A (0001)-oriented surface of Na2Pb(LaO3)2 (R-3) was studied in ML-DFT (r2SCAN), where its ionization potential equals 4.3 eV.
LiMn2Ni2 (I4/mmm) was studied in ML-DFT (r2SCAN), where its bare plasma frequency ω_pl equals 3.6 eV.
A (11-22)-oriented surface of Y10Ge3As3 (P-62m) was studied in ML-DFT (r2SCAN), where its γ_surf equals 1.1 J/m2.
KSrNp2SbBr14 (P-4) was studied in ML-hybrid DFT (HSE06), where its predicted energy band gap equals 2.7 eV.